ML estimates for materials that may not exist.

monoclinic C4H16Mn2N2O14P2 (space group P2_1/c) was studied in ML-r²SCAN+U+rVV10, where its electron effective mass m* equals 11 m₀. Within ML-r2SCAN, monoclinic CaHfSi2O7 (space group C2) is found to have an electron effective mass m* of 0.7 m₀.